# Surrogate-model predictions for known or invented materials

When Nb2Ni3Ir3 (No. 47) is calculated with ML-r²SCAN, the ε2 at 1.5 eV excluding the intraband (Drude) term is 46.4. We ran ML-r²SCAN on Ti3Cu4Zn2 (C2/m) and found that its R(450 nm) is 50.5 %.